These calculated values have been blurred a little, so none is exact

approximate HSE06 predicts that interstitial He diffusion in ordered ferroelectric Hf<sub>0.5</sub>Zr<sub>0.5</sub>O<sub>2</sub> [Pc] (neutral) has a migration barrier in the (0 1 0) plane of 1.2 eV.
approximate r2SCAN gives interstitial Ga diffusion in MgO (magnesia) (+1 charge state) a 3D migration barrier of 1 eV.